Estimates, from a fitted model

compound | ML-estimated forbidden gap [eV]
V0.42Ti0.58O2 is 1.31
Ga1.1Fe0.9O3 is 2.34
Sc2Si4N6C is 3.88
CoInLa$_{3}$Se$_{7}$ (No. 173) is 1.27
CuNiO$_{6}$Si$_{2}$ is 3.25
Pb$_{0.89}$Cu$_{0.11}$Se is 0.52
Tl0.25Na0.75In2BaSe4 is 2.05
Zr$_{0.13}$Ti$_{0.87}$S$_{3}$ is 1.09
SrTi$_{0.78}$Zr$_{0.22}$O$_{3}$ (No. 221) is 3.26
Sn$_{0.995}$Al$_{0.005}$Se$_{2}$ is 1.17
La$_{0.49}$Y$_{0.51}$H$_{3}$ is 2.26
CdIn$_{0.2}$Ga$_{3.8}$Sb$_{4}$Se (No. 160) is 0.76
Co$_{0.4}$Mn$_{0.6}$Se is 1.26
Cu$_{2}$GeSTe$_{3}$Zn is 1.00
Ag$_{7}$FS$_{6}$ is 1.32
Cs0.9Rb0.1SmNiSe3 is 0.92
Ba$_{2}$F$_{2}$S$_{3}$Ti is 1.92
AgKTe$_{0.5}$Se$_{1.5}$ is 1.40
As$_{4}$Nd$_{4}$S$_{19}$Sc$_{2}$ is 2.04
CsV$_{0.95}$P$_{0.05}$O$_{3}$ is 2.92
In5Ga2IO10 is 3.03
Tl$_{0.92}$Rb$_{0.08}$CrTe$_{2}$ is 0.18
neodymium cadmium indium sulfide Nd₃Cd₃InS₉ is 2.39
Sr0.85Ba0.15Cd2As2 is 0.70
Cr6S8Tl is 0.97
CdMn$_{7}$S$_{8}$ is 2.57
ErMoBrO4 is 2.80
BaLu$_{2}$Se$_{3.8}$S$_{0.2}$ is 2.21
Br$_{9}$Sb$_{2}$Tl$_{3}$ is 2.43
Ni$_{0.08}$Mg$_{1.92}$Ga$_{2}$S$_{5}$ is 3.09
Sr$_{3}$BiO$_{0.08}$N$_{0.92}$ is 0.87
N$_{0.4}$Al$_{1.6}$O$_{3}$ is 4.85